C₁₆H₁₇ClO (No. 4) was studied in ML-r²SCAN+rVV10 shifted to the HSE06 gap, where its refractive index at long wavelengths equals 1.76.

K₃P₄H₁₅ (No. 220) was studied in ML-r²SCAN shifted to the HSE06 gap, where its refractive index at long wavelengths equals 1.68.

Be₃ZnO₄ (No. 31) was studied in ML-r²SCAN shifted to the HSE06 gap, where its refractive index at long wavelengths equals 1.74.

CuRb₅Sb₂ (No. 166) was studied in ML-r²SCAN+rVV10 shifted to the HSE06 gap, where its refractive index at long wavelengths equals 2.53.

Within ML-r²SCAN shifted to the HSE06 gap, AuMgLaP₂ (No. 156) is found to have a refractive index at long wavelengths of 3.61.

Cs₃TeAuSe₅ (No. 6) was studied in ML-r²SCAN+rVV10 shifted to the HSE06 gap, where its refractive index at long wavelengths equals 2.43.

C₈H₁₆I₂O₂Se (No. 15) was studied in ML-r²SCAN+rVV10 shifted to the HSE06 gap, where its refractive index at long wavelengths equals 1.85.

Within ML-r²SCAN+rVV10 shifted to the HSE06 gap, AgCaBrCl2 (Cmcm) is found to have a refractive index at long wavelengths of 1.85.

Within ML-r²SCAN shifted to the HSE06 gap, B7AsP6 (C2) is found to have a refractive index at long wavelengths of 2.91.

Within ML-r²SCAN+rVV10 shifted to the HSE06 gap, Sn₃Mg₃Cs₆Te₁₄S₂ (No. 9) is found to have a refractive index at long wavelengths of 2.58.

HfHSeBr (R3m) was studied in ML-r²SCAN+rVV10 shifted to the HSE06 gap, where its refractive index at long wavelengths equals 2.70.

CoScO₄ (No. 98) was studied in ML-r²SCAN+U shifted to the HSE06 gap, where its refractive index at long wavelengths equals 2.70.